Estimates, from a fitted model

# ML-estimated polycrystalline bulk modulus [GPa]; ML-estimated total thermal conductivity [W/(m K)]; ML-estimated volume per atom [Å^3]; ML-estimated Debye characteristic temperature [kelvin]
BiFeMg (F-43m) = 60 6.6 21 225
Ba2CuMoO6 = 110 2.31 13.3 360
STiO4 = 34 2.59 12.7 402
Ca4Co0.5Mn0.5O6 = 120 2.91 13.0 510
Co3N (tricobalt nitride) = 210 6.7 9.9 429
C2HfO2S2 = 21 3.27 21 210
Al2Bi2Cl13Cs = 13 0.476 30 155
Ag3As (silver arsenide) = 90 20.9 17.7 195